Estimates from a network trained on simulations for possibly hypothetical materials:

| Compound | Theory | Remark | ΔE$_{form}$ [eV/atom] |
|---|---|---|---|
| amorphous Al69Ba26C5 oxynitride with 47% N | ML-r2SCAN+rVV10 | a learned potential made the glass | -2.2 |
| amorphous In$_{68}$C$_{32}$ (density 2.201 g/cm³) | ML-r2SCAN+rVV10 | a learned potential made the glass | 0.2 |